Estimated by a model fitted to DFT

Fe(100) [Im-3m] deposited on DyCl<sub>3</sub>(010) [Cmcm] by surrogate r²SCAN+rVV10 (remark: this method failed a lab check: work of separation) => interface separation energy 0.68 J m⁻²